Values estimated by a neural network (not first-principles results):

formula	space group	method	remark	ω_max(Γ) [cm^-1]
Sr2ZnI6	P2_1/c	ML-r2SCAN+rVV10	without LO-TO splitting	172
SrMn2(P2O7)2	Pnma	ML-r2SCAN+U	without LO-TO splitting	1273
Mg3Mo3As2O17	P-3m1	ML-HSE	without LO-TO splitting	1019
YTh3C2As2	R-3m	ML-r²SCAN	without LO-TO splitting	402